ML estimates for materials that may not exist (not first-principles results).

[ML-r2SCAN meta-GGA] AuZn13 (C2/m), (60-1) surface: surface energy = 0.80 J/m^2